Estimated by a model fitted to DFT

4H-SiC, titanium substitutional on carbon complexed with a bismuth substitutional on carbon by ML-HSE06 => binding energy of the complex for p-type limit, EF = Ev (energy released on pairing) -0.03 eV
monoclinic HfO2 (P2_1/c), oxygen self-interstitial complexed with a beryllium substitutional on hafnium by ML-estimated HSE06 => binding energy of the complex for Be_Hf^{-1} + O_i^{0} ⇌ (Be_Hf–O_i)^{-1} (energy released on pairing) 1.49 eV
Si, silicon self-interstitial complexed with copper in an interstitial position by ML-predicted HSE06 (remark: shallow levels aren't counted) => transition level ε(0/−1) measured from the VBM 0.95 eV
θ-Al2O3 (C2/m), copper in an interstitial position complexed with a hafnium substitutional on aluminum by ML-predicted HSE06 (remark: shallow levels aren't counted) => transition level ε(0/−1) measured from the VBM 6.32 eV
baddeleyite (ZrO2), iron in an interstitial position complexed with a carbon substitutional on zirconium by ML-HSE06 => binding energy of the complex for C_Zr^{-4} + Fe_i^{0} ⇌ (C_Zr–Fe_i)^{-4} (energy released on pairing) 2.14 eV
monoclinic Ga2O3, iron in an interstitial position complexed with an indium substitutional on gallium by estimated HSE06 (remark: shallow levels aren't counted) => transition level ε(+1/0) measured from the VBM 3.69 eV